Estimates for ideal, clean interfaces

1. P-43m Cu3TaS4 (110) on a Cmc21 Zn2PN3 (100) substrate: estimated r2SCAN+rVV10 work per unit area to separate the interface into two free surfaces 0.9 J m-2
2. TiN (001) on top of aluminium diboride-type ScB2 (10−11): estimated r2SCAN+rVV10 (remark: this method has passed no lab check, and failed one on pairs that react) reversible work per unit area to separate the interface into two free surfaces 2.1 J m-2
3. Cmcm HfSi2 (010) on a Pm-3m Cu3Au (100) substrate: estimated r2SCAN+rVV10 work per unit area to separate the interface into two free surfaces 4.4 J m-2
4. Pm-3m CsCl (100) on a Pm-3m Mg3NF3 (100) substrate: estimated r2SCAN+rVV10 work per unit area to separate the interface into two free surfaces 0.5 J m-2